Machine-learned estimates follow: all values approximate what the named method would give, and none is a calculation or measurement. Some random noise has been added.

What does ML-HSE06 give for the pair binding energy of an interstitial Au atom and the Li interstitial in adjacent positions in the SiGe, ordered as zinc blende (the real alloy is random) lattice (remark: all defects neutral)? 0.8 eV.
Here the sequential binding energy (energy with which the preformed neutral cluster holds one further neutral interstitial) for the complex formed when one Fe atom in an interstitial position joins a vacant site bordered by four As in substitutional positions in germanium is given by ML-HSE06 as 2.62 eV.
Going by ML-HSE06, the interstitial trapping energy for the defect in Si (Fd-3m) made by adding a single vanadium interstitial to a vacancy whose nearest neighbours include three Sb (remark: all defects neutral) should be 1.9 eV.
With exchange and correlation described by ML-HSE06, the binding energy (drop in energy from two distant neutral defects to one neutral pair) for Cr on a host lattice site and interstitial H in adjacent positions in the silicon lattice is about 2.7 eV.
The ML-HSE06 value of the defect binding energy (pair and separate parts all uncharged, positive means bound) for Fe substituting for Si next to a single Cu interstitial in Si is 2.0 eV.
With the ML-HSE06 functional, the association energy (energy released on pairing, with all species neutral) for the Re-on-Ge substitution paired with C occupying one Ge site at nearest-neighbour distance in germanium works out to about 1.1 eV.
With ML-HSE06, the pairwise binding energy for a pair of adjacent defects in silicon comprising interstitial Cr and a single Se atom replacing Si (remark: all defects neutral) is 0.41 eV.
We consider Si containing Ti at an interstitial site attached to a single Se4V defect, for which the ML-HSE06 interstitial binding energy (relative to the existing neutral cluster and a distant neutral interstitial, positive if bound) is 0.37 eV.
The entry for the H interstitial and a single S interstitial on neighbouring sites in SiGe, ordered as zinc blende (the real alloy is random) records the ML-HSE06 pair dissociation energy (energy needed to split the neutral pair into isolated neutral defects) as about 1.04 eV.
In this work, the pairing energy (isolated neutral defects minus neutral pair, positive if bound) for a complex of an interstitial Hf atom and one C atom in place of a host Ge atom at nearest-neighbour separation in SiGe (F-43m) at the ML-HSE06 level is 0.6 eV.
Method: ML-HSE06; property: pair binding energy (neutral charge states, negative if unbound); structure: SiGe, ordered as zinc blende (the real alloy is random) containing a single Cu atom replacing Ge and the Sb_Ge substitutional defect as nearest neighbours; value: 1.1 eV.
